Machine-learning estimates, not calculations

When the Al_W-H_i complex in bulk 2H-WSe2 is calculated with ML-HSE06, the pair binding energy (Al_W(-2) + H_i(+1) → Al_W–H_i(-1)) is 1.13 eV. We ran surrogate HSE06 on a complex of an empty Si lattice site and Be on the Si sublattice at nearest-neighbour separation in alpha-quartz SiO2 (P3221) and found that its energy lowering upon pairing, Be_Si(0) + v_Si(0) → Be_Si–v_Si(0) is 2.36 eV.